Surrogate-model predictions

cubic Sc2O3, Si at an O site beside S replacing an O atom
functional: ML-predicted HSE06
remark: shallow levels aren't counted
E_C − ε(+6/+4): 3.5 eV

bixbyite In2O3, C_O substitutional defect as a nearest neighbour of interstitial N
functional: estimated HSE06
remark: shallow levels aren't counted
transition level below conduction band (+5/+3): 1.12 eV

h-BN (P63/mmc), one Ag atom in place of a host B atom adjacent to substitutional Al on the B site
functional: estimated HSE06
binding energy (positive if they attract) (Ag_B(-1) + Al_B(0) → Ag_B–Al_B(-1)): 0.6 eV

wurtzite ZnO, La at a site normally held by Zn with the Sn_Zn substitutional defect as its nearest neighbour
functional: estimated HSE06
binding energy (positive if they attract) (La_Zn(+1) + Sn_Zn(+2) → La_Zn–Sn_Zn(+3)): -0.81 eV

α-quartz SiO2, Sb_Si-Y_Si complex
functional: ML-estimated HSE06
binding energy (Fermi level at the conduction band's bottom): -0.37 eV

wurtzite GaN, single O atom replacing N adjacent to a single Ga interstitial
functional: ML-estimated HSE06
remark: shallow levels aren't counted
(+1/0) level measured from the valence band maximum: 2.78 eV

diamond cubic Si (Fd-3m), complex of a copper interstitial and an oxygen atom at an interstitial site
functional: ML-estimated HSE06
binding energy (positive if they attract) (Fermi level at the conduction band's bottom): 0.24 eV

Al2O3 (C2/m), Sr migration by the interstitial mechanism, θ-phase, charge +2
functional: ML-predicted r2SCAN
long-range migration barrier: 1.07 eV

zinc-blende ZnSe (F-43m), H_i interstitial beside a F_Se substitution
functional: ML-HSE06
binding energy with pair and constituents neutral: 2.87 eV

MgO (Fm-3m), nearest-neighbor pair of a V_Mg vacancy and C substituting for Mg
functional: estimated HSE06
pair binding energy for a Fermi level at the valence band's top: 1.07 eV

wurtzite AlN, nearest-neighbor pair of a Mg_Al substitution and La replacing an Al atom
functional: ML-HSE06
remark: shallow levels aren't counted
transition level above valence band (0/-1): 1.21 eV

2H-MoS2 (P63/mmc), Se-on-S substitution directly beside P substituting for Mo
functional: surrogate HSE06
remark: shallow levels aren't counted
thermodynamic charge transition level (0/-1) from the valence band: 0.23 eV

zinc-blende AlAs (F-43m), C_Al-La_Al complex
functional: ML-predicted HSE06
equilibrium binding energy at mid-gap: 0.53 eV

ZrSiO4 (I41/amd), 0 state of diffusing Sn interstitials, zircon-type
functional: ML-r2SCAN
rate-limiting migration barrier: 0.38 eV

hexagonal La2O3 (P-3m1), F_O-Ni_La pair
functional: ML-estimated HSE06
remark: shallow levels aren't counted
energy of the +1/0 transition above the valence band top: 1.06 eV

β-Ga2O3, Fe substituting for Ga next to a W_Ga substitution
functional: ML-estimated HSE06
binding energy (attraction positive) for Fe_Ga(0) + W_Ga(+2) → Fe_Ga–W_Ga(+2): 0.09 eV

4H-SiC (P63mc), O substituting for C beside Mo at a Si site
functional: ML-HSE06
energy released by the reaction Mo_Si(0) + O_C(0) → Mo_Si–O_C(0): 1.81 eV

tetragonal SrTiO3 (I4/mcm), O-on-Ti substitution as a nearest neighbour of a single Ga atom replacing Ti
functional: ML-HSE06
remark: shallow levels aren't counted
+2/+1 charge-state transition energy above the VBM: 0.37 eV

zinc-blende GaSb (F-43m), one Si atom in place of a host Sb atom and Na at an interstitial site on neighbouring sites
functional: ML-HSE06
charge-neutral pair binding energy: 1.01 eV

polar orthorhombic HfO2, nearest-neighbor pair of N substituting for O and Lu on the Hf site
functional: ML-estimated HSE06
pair binding energy for a Fermi level at the host's own trapped hole's level: 0.33 eV

3C-GaP, Be-on-Ga substitution and a single P vacancy side by side
functional: surrogate HSE06
remark: shallow levels aren't counted
transition level above valence band (0/-1): 1.66 eV

monoclinic ZrO2 (P21/c), one In atom in place of a host Zr atom and Si at a site normally held by Zr on neighbouring sites
functional: ML-estimated HSE06
E_B (neutral): 0.76 eV

anatase TiO2, substitutional C on the O site next to Ni at an interstitial site
functional: ML-predicted HSE06
remark: shallow levels aren't counted
transition level for +2/+1 relative to the VBM: 3.05 eV

WS2 (P63/mmc, hexagonal), vanadium diffusing interstitially, bulk 2H, charge state +1
functional: estimated HSE06
migration barrier: 1.09 eV